Machine-learning estimates, not calculations

{"compound": "Pm-3m LaCd (111)/Fm-3m copper (111) interface", "method": "ML-predicted r2SCAN+rVV10", "work of separation [J m-2]": 2.3}
{"compound": "I4/mmm indium (110)/P63/mmc titanium (10-10) interface", "method": "ML-predicted r2SCAN+rVV10", "work of separation [J m-2]": 2.8}
{"compound": "P63/mmc zinc (10-10)/I41/amd lutetium orthovanadate (100) interface", "method": "ML-predicted r2SCAN+rVV10", "remark": "this method failed a lab check: work of separation", "work of separation [J m-2]": 0.5}
{"compound": "Ag(111) on SiC(110) (zinc blende structure)", "method": "ML-predicted r2SCAN+rVV10", "remark": "this method failed its lab check", "work of separation [J m-2]": 1.9}
{"compound": "Fm-3m PtIn2(111) on Pnma ZrGe(001)", "method": "ML-predicted r2SCAN+rVV10", "work of separation [J m-2]": 1.7}
{"compound": "I4/mmm tungsten disilicide (001)/Fm-3m aluminum (110) interface", "method": "ML-predicted r2SCAN+rVV10", "work of separation [J m-2]": 2.6}
{"compound": "Pnma chrome carbide (100)/Cmcm strontium pyrotantalate (010) interface", "method": "ML-predicted r2SCAN+rVV10", "remark": "this method failed a lab check: work of separation", "work of separation [J m-2]": 1.9}
{"compound": "Pmc21 ScAlN2 (100) [wurtzite (11-20)]/F-43m indium antimonide (110) interface", "method": "ML-predicted r2SCAN+rVV10", "work of separation [J m-2]": 0.7}